Approximate values from a learned model for known or invented materials (not first-principles results)

Sc3Ni2Zn [#123]
functional: ML-r2SCAN
elastic constant C44: 54 GPa

ScFe3Zn9 [#12]
functional: ML-r2SCAN
density of states at the Fermi energy: 0.44 per eV per atom

Ag2ZnPSe4 [#31], 300 K
functional: ML-r2SCAN
cutoff frequency for 50% of the phonon heat transport: 22 cm⁻¹

RhPSe [P213], N on Se's site
functional: ML-r²SCAN with HSE06 band edges
remark: further charges may be stable
charge-state transition level (0/−) under the CBM: 1.4 eV

Cr3Co4Al [I4/mmm]
functional: ML-r2SCAN
largest phonon band gap: 10 cm⁻¹

Hf4Mn2P [Fd-3m], neutral Mn vacancy, Mn-rich
functional: ML-r2SCAN
formation energy before geometry optimization: 1.8 eV

Zr4Al3Si6 [#14]
functional: ML-r2SCAN
elastic constant C11: 230 GPa

C16H12NiO6 [#14]
functional: ML-r²SCAN+rVV10
electron effective mass for density of states calculations: 6 m_0

Sr5Cu6Ag3 [#65]
functional: ML-r2SCAN
absorptive part ε_2 of the interband dielectric function averaged from 800 to 2500 nm: 29

Nb6C5O [#12]
functional: ML-r2SCAN
volume-normalised absorption cross-section of a small spherical particle in water over 400–700 nm: 21 μm²/μm³

Ag3GaIn2 [#141]
functional: ML-r2SCAN
cohesive energy per atom with spin-orbit coupling (SOC): 2.7 eV/atom

RuRh2P [#62]
functional: ML-r2SCAN
mass per unit volume: 11 g/cc

SrCaMg6 [Amm2]
functional: ML-r2SCAN
maximum Drude plasma frequency: 4.7 eV

KAgMgSe2 [#67]
functional: ML-r²SCAN+rVV10
hole density-of-states effective mass: 1.2 m_0

Sr2La12Mg5Ag5 [#20]
functional: ML-r2SCAN
smallest eigenvalue of the unscreened plasma frequency tensor: 1.5 eV

Na6PtF12 [#148], (0001) surface
functional: ML-r2SCAN
directionally averaged tensile surface stress: 0.1 N/m